Surrogate-model predictions

At the surrogate HSE06 level, a complex of S occupying one C site and a single As atom replacing Si at nearest-neighbour separation in 4H-SiC (P63mc) shows a binding energy (positive if they attract) (Fermi level at mid-gap) of -1.16 eV.